Estimates, from a fitted model

Table. ML-estimated Poisson's ratio.
ZrHfC<sub>2</sub> is 0.18
Pd<sub>4</sub>Sb<sub>9.64</sub>Sn<sub>2.36</sub> is 0.33
LaO<sub>2</sub> is 0.30
CsCd3Cl7 is 0.29
Ti<sub>4.7576</sub>Zr<sub>0.2504</sub>Si<sub>2.352</sub>Al<sub>0.64</sub> is 0.23
Sr<sub>3</sub>SbBr<sub>9</sub> is 0.31
BaTm3P3WO16 is 0.28
Pt<sub>2</sub>Ag<sub>3</sub>Sm<sub>4</sub> is 0.35
Al<sub>2</sub>Cu<sub>0.98</sub>Ni<sub>0.02</sub> is 0.33
C<sub>4</sub>Hf<sub>4</sub>NZr is 0.18
W<sub>2</sub>Hf<sub>3</sub>O<sub>12</sub> is 0.28
Rh<sub>5</sub>P<sub>3</sub> is 0.34
Zr<sub>2</sub>Si<sub>18</sub>Sb<sub>2</sub>P<sub>3</sub> is 0.21
SnV<sub>3</sub>B is 0.27
BrCl is 0.27
Ti<sub>3</sub>Si<sub>0.8</sub>Ge<sub>0.2</sub>C<sub>2</sub> is 0.20
Ti<sub>3.96</sub>Mo<sub>0.04</sub>ZrCl<sub>4</sub>N is 0.25
Mn<sub>1.071</sub>Ag<sub>0.02</sub>Zn<sub>0.009</sub>Te<sub>0.95</sub>Au<sub>0.05</sub> is 0.30
Ge<sub>0.76</sub>Sn<sub>0.24</sub> is 0.23
NiB2 is 0.30
Ni<sub>2</sub>Yb<sub>4</sub>N<sub>5</sub> is 0.28
NiCoV is 0.31
HgGdKO<sub>3</sub> is 0.32